## monolayer PtSe2 on Sn(101)
ML-r²SCAN+rVV10 with HSE06 band edges results
remark: this method failed a lab check
electron barrier: 0.73 eV

## Sr₃Pt₄Al₂ (C2/m, no. 12), (1 1 2) facet
ML-r²SCAN results
surface energy: 0.84 J/m²

## La0.5Y0.5Al0.75Sc0.25O3/LaGa0.25Sc0.75O3 on CaHfO3(001)
an ML model of a dielectric-dependent hybrid + spin-orbit coupling results
remark: this method failed a lab check
electron barrier from the first layer into the second: -0.18 eV

## Ti₂SiC (P6₃/mmc, no. 194), (10-10) facet
ML-GGA-PBEsol results
work function: 4.14 eV

## Li₃RuO₄ (P2/c, no. 13), (1 0 -1) facet
ML-r²SCAN results
ionization potential: 5.08 eV

## monolayer ZrS2 on As(01-12)
ML-r²SCAN+rVV10 with HSE06 band edges results
remark: this method failed a lab check
electron barrier: 0.27 eV

## Li₂AgCuS₂ (Ibam, no. 72), (1 3 0) facet
ML-r²SCAN results
ionization potential: 4.45 eV

## CrSn3Ge8Te12 (Cm)
ML-HSE results
predicted band gap: 0.00 eV